# Values estimated by a neural network for real and hypothetical materials

compound & space group & system & method & remark & result \\
\hline
Ta₂Ni₃S₈ & Pbam & N on the S site & ML-r²SCAN with HSE06 band edges & further charges may be stable & transition level above valence band (0/-1) 0.47 eV \\
Zn₃Ga₁₄O₂₄ & Cm & - & ML-r²SCAN+rVV10 & - & bulk modulus 196 GPa \\
cubic indium phosphide (111)A/orthorhombic strontium bismuth tantalate (110) & - & - & ML-r²SCAN+rVV10 with HSE06 band edges & - & valence offset (film less substrate) 2.40 eV \\
TlKRu₂O₈ & C2/m & - & ML-HSE06 & - & predicted band gap 2.23 eV \\
non-crystalline Mg-doped Al₂O₃ (8 cation % Mg) & - & - & ML-r²SCAN with HSE06's shift & a learned potential made the glass; this method failed a lab check & predicted Tauc gap 5.40 eV \\
Pu₂Ti₂O₇ & C2/m & - & ML-r2SCAN & - & predicted band gap 0.68 eV \\
amorphous Hf65Zn35 oxynitride with 50% N & - & - & ML-r²SCAN+rVV10 & a learned potential made the glass & density 8.93 g/cm³ \\
Ti₂Fe₄Se₅S₅ & Cmcm & - & ML-r²SCAN+U and HSE06 & - & static dielectric constant 20.5 \\
H₁₆C₂₅I₂BrN₃ & P1̄ & - & ML-r²SCAN+rVV10 & - & hole mass 4.1 m_e \\
BaFe₄As₄ & Pmm2 & - & ML-r2SCAN & - & bulk modulus 54 GPa \\
Cs₃V(CO₃)Br₄ & Pnma & - & ML-r²SCAN+rVV10 & - & mean electron effective mass 29 m_e \\
CsAlThSe4 & P21/m & Se migration by the interstitial mechanism, path: the easiest & ML-r²SCAN on a learned potential's paths & - & migration barrier 0.45 eV \\